Estimates, from a fitted model

Columns: ML-estimated melting point [kelvin]; ML-estimated incompressibility [GPa]; ML-estimated volume per atom V₀ [Å^3]; ML-estimated hardness [GPa]
AgSb(TaSe3)2: 1286 54 23.1 2.34
Sc₂MnS₅: 1659 75 20.8 3.32
Sr₂CdS₄: 1279 48 24.8 2.30
Cs₂Ba₃HgCl₃F₇: 1005 34 23.8 1.19
Tl3YBr6: 756 16 34.5 0.454
SiPt₃: 1560 240 14.41 4.59
BeZn₆Ge₃O₁₃: 1675 130 12.65 6.2
MoBr₄ (molybdenum tetrabromide): 592 14 28.6 1.20